Estimates, from a fitted model

Columns: ML-estimated formation enthalpy [eV/atom]; ML-estimated θ_D [K]; ML-estimated volume per atom [Å³]; ML-estimated shear modulus [GPa]; ML-estimated melting point T_m [kelvin]
Ta3Ge: -0.24 257 17.1 81 2500
RbYAs2H2O8: -2.0 333 14.0 24.6 1100
BiO3: -0.72 313 13.3 53 1100
Sr4Tc2Sb6W3O26: -2.1 308 14.5 35.8 1300
CrLa0.97O3Sc0.03: -3.2 529 11.7 102 2700
yttrium difluoride (YF2): -3.7 386 14.7 37.9 1500
Er2IrO2: -2.6 299 15.3 67 2300
HfNb: -0.07 164 20 27.6 2100